# Neural-network predictions for materials that may not exist (not simulated directly)

When ThSn2O6 [No. 164] is calculated with ML-r²SCAN, the effective mass of holes is 2.36 m₀.
We ran ML-r²SCAN on the (001) facet of LuCu3Si3WO14 [No. 1] and found that its E_vac − E_VBM is 6.99 eV.
When the (0001) surface of Ca3Ti2VN6 [P-3m1] is calculated with ML-r²SCAN, the WF is 3.00 eV.
We ran ML-r2SCAN+rVV10 on glassy Ga2O3-In2O3 (molar ratio 52:48) (remark: a learned potential made the glass) and found that its mass density ρm is 6.10 g cm⁻³.
We ran ML-r2SCAN and r2SCAN+rVV10 on Na3Ti2VSe6 [No. 12] and found that its high-frequency relative permittivity is 9.6.
We ran ML-r²SCAN on amorphous alumina with an Y3Zn overlayer, interfacial oxygen 7 nm⁻² (remark: a learned potential made the glass; this method failed a lab check) and found that its Φm,eff is 3.21 eV.
We ran ML-r²SCAN on GePo7O16 [No. 15] and found that its heat of formation is -1.16 eV per atom.
We ran ML-r²SCAN on Ti2Cr2C3 [No. 166] and found that its shear modulus is 114 GPa.
We ran ML-r²SCAN on Ce3InS6 [P21212] (temperature: 300) and found that its κL (avg., isotopically pure, 300 K, r2SCAN-BTE) is 1.36 W/mK.
When F on the O site (FO) in LiHo3Sn2O8F2 [No. 15] (Δμ at the growth limit of lowest defect ΔHf) is calculated with ML-r2SCAN with HSE06 band edges (remark: further charges may be stable), the formation energy ΔEf with the Fermi level at the center of the bandgap is -0.01 eV.
We ran ML-r²SCAN on glassy Al0.77Si0.23O1.08N0.36 (remark: a learned potential made the glass) and found that its low-frequency dielectric constant is 8.4.
We ran ML-r²SCAN on MgLaNbO5 [No. 58] and found that its predicted E_gap is 3.69 eV.
We ran ML-r²SCAN on the (0001) surface of Rb3Zr3TiNi3N7 [P-6m2] and found that its DFT-r2SCAN H2O adsorption energy is -0.65 eV.
We ran ML-r2SCAN+rVV10 with HSE06 band edges on a monoclinic tantalum diarsenide (20-1)/L-Mg2NF (001) Schottky contact (remark: this method failed a lab check) and found that its n-type SBH is 2.13 eV.
When Ba2MgPd6 [Fm-3m] is calculated with ML-r²SCAN, the shear modulus is 23.3 GPa.
When NiGeSi2O7 [P1] is calculated with ML-r2SCAN+U, the conduction-band effective mass is 16.5 m₀.